Estimates for ideal, clean interfaces

formula; functional; remark; result
orthorhombic SrGd2O4(001) on a 1:2 ordered perovskite Ba3MgNb2O9(11-20) substrate; surrogate r2SCAN+rVV10; -; ideal work of separation (W_sep) 1.96 J/m²
orthorhombic As2SO6(001) on a trigonal Te(10-10) substrate; surrogate r2SCAN+rVV10; -; ideal work of separation (W_sep) 0.21 J/m²
hexagonal Pt2Ge(10-10) on a monoclinic ScNbO4(010) substrate; surrogate r2SCAN+rVV10; this method failed a lab check: work of separation; ideal work of separation (W_sep) 0.86 J/m²
MoSi2-type TaNi2(001) on an orthorhombic Cu2SnTe3(101) substrate; surrogate r2SCAN+rVV10; -; ideal work of separation (W_sep) 2.51 J/m²
Nb(110) on a WO2(100) substrate; surrogate r2SCAN+rVV10; this method has passed no lab check, and failed one on pairs that react; separation work 3.01 J/m²
Ag(001) on ZrC(001) (rock salt structure); surrogate r2SCAN+rVV10; this method has passed no lab check, and failed one on pairs that react; separation work 1.53 J/m²
R-3m Bi2Te2S(0001) on P-31m InSiTe3(0001); surrogate r2SCAN+rVV10; -; ideal work of separation (W_sep) 0.32 J/m²
Cmmm Ta5B6(010) on Cmcm TaB(111); surrogate r2SCAN+rVV10; -; ideal work of separation (W_sep) 5.57 J/m²
orthorhombic Ag2BaSnSe4(001) on a cubic BN(110) substrate; surrogate r2SCAN+rVV10; -; ideal work of separation (W_sep) 0.46 J/m²
fcc Co(111) on a β-Mo2N(001) substrate; surrogate r2SCAN+rVV10; -; ideal work of separation (W_sep) 3.6 J/m²
cubic Cu3Au(100) on a pyrochlore Ca2Ta2O7(100) substrate; surrogate r2SCAN+rVV10; this method failed a lab check: work of separation; ideal work of separation (W_sep) 0.95 J/m²
cubic ThN(111) on an orthorhombic GeS(100) substrate; surrogate r2SCAN+rVV10; this method failed a lab check: work of separation; ideal work of separation (W_sep) 2.29 J/m²
cubic LuPd(100) on a fcc Ac(111) substrate; surrogate r2SCAN+rVV10; -; ideal work of separation (W_sep) 2.64 J/m²
C40 NbGe2(0001) on a cubic GeTe(111) substrate; surrogate r2SCAN+rVV10; this method failed a lab check: work of separation; ideal work of separation (W_sep) 1.44 J/m²
tetragonal Ta2B(001) on an orthorhombic Cu2GeTe3(010) substrate; surrogate r2SCAN+rVV10; -; ideal work of separation (W_sep) 2.58 J/m²
P4/mmm MnPt(110) on R-3 CaSnO3(10-14); surrogate r2SCAN+rVV10; this method failed a lab check: work of separation; ideal work of separation (W_sep) 1.76 J/m²
tetragonal Y2BiO2(101) on a NiAs-type RhTe(10-10) substrate; surrogate r2SCAN+rVV10; -; ideal work of separation (W_sep) 0.78 J/m²
cubic Li2Se(110) on a cubic PtP2(110) substrate; surrogate r2SCAN+rVV10; -; ideal work of separation (W_sep) 1.1 J/m²
cubic Cu3Au(110) on a TiSi2(010) [Cmcm] substrate; surrogate r2SCAN+rVV10; -; ideal work of separation (W_sep) 3.58 J/m²
Pb(111) on TiSi(001) (FeB structure); surrogate r2SCAN+rVV10; this method has passed no lab check, and failed one on pairs that react; separation work 1.41 J/m²
fcc Pd(111) on a tetragonal TiAlN2(001) [rock salt (100)] substrate; surrogate r2SCAN+rVV10; -; ideal work of separation (W_sep) 3.5 J/m²
P-4m2 InGaAs2(001) [zincblende (100)] on F-43m InP(110); surrogate r2SCAN+rVV10; -; ideal work of separation (W_sep) 0.79 J/m²
Cmcm ScGe(111) on Fm-3m TbTe(100); surrogate r2SCAN+rVV10; -; ideal work of separation (W_sep) 1.05 J/m²
tetragonal AgYTe2(101) on a tetragonal Ba2PbO4(110) substrate; surrogate r2SCAN+rVV10; -; ideal work of separation (W_sep) 1.13 J/m²
η′-Cu6Sn5(001) on a cubic Cu3Au(100) substrate; surrogate r2SCAN+rVV10; -; ideal work of separation (W_sep) 2.61 J/m²
trigonal Ag2F(10-10) on a cubic Laves phase NdPt2(110) substrate; surrogate r2SCAN+rVV10; -; ideal work of separation (W_sep) 2.55 J/m²
Pnma GdScO3(100) on Pbam Bi2Al4O9(010); surrogate r2SCAN+rVV10; -; ideal work of separation (W_sep) 0.84 J/m²
Pm-3n W(111) on R-3m KLaO2(0001); surrogate r2SCAN+rVV10; this method failed a lab check: work of separation; ideal work of separation (W_sep) 0.53 J/m²
P-3m1 Ti2O(0001) on P63/mmc Mo2GaC(0001); surrogate r2SCAN+rVV10; -; ideal work of separation (W_sep) 5.87 J/m²
tetragonal TaP(001) on an orthorhombic AuSn4(001) substrate; surrogate r2SCAN+rVV10; -; ideal work of separation (W_sep) 2.83 J/m²
tetragonal Mn2Au(001) on a cubic HoTe(100) substrate; surrogate r2SCAN+rVV10; -; ideal work of separation (W_sep) 1.76 J/m²
TaN(10-10) [P-62m] on an orthorhombic W2C(010) substrate; surrogate r2SCAN+rVV10; -; ideal work of separation (W_sep) 5.08 J/m²